Approximate values from a learned model for possibly hypothetical materials (not simulated directly):

Substitutional vanadium on the Zr site in ZrHf2S6 (space group C2/m, no. 12) was studied in ML-HSE06 (remark: further charges may be stable), where its E(+1/0) - E_VBM equals 0.10 eV.
Substitutional Si on the Ga site in ordered AgGaSe1.5S0.5 (space group C2, no. 5) was studied in ML-HSE06 (remark: further charges may be stable), where its E(+1/0) - E_VBM equals 1.68 eV.